At the ML-r2SCAN+rVV10 with HSE06 band edges level, PbSe(100) on InP(100) shows a ΔEv (PbSe relative to InP) of 0.4 eV.

According to ML-r2SCAN+rVV10 with HSE06 band edges, I-42d SiO2(100) on P-4m2 InGaAs2(112) [zincblende (110)], fit 3 has a ΔEv (SiO2 relative to InGaAs2) of -4.2 eV.

At the ML-r2SCAN+rVV10 with HSE06 band edges level, AlP(110) on Hg2GeSe4(001) shows a ΔEv (AlP relative to Hg2GeSe4) of -0.1 eV.

At the ML-r2SCAN+rVV10 with HSE06 band edges level, Fm-3m Rb2O(111) on I-4 Cu2ZnSnS4(100) shows a ΔEv (Rb2O relative to Cu2ZnSnS4) of 0.4 eV.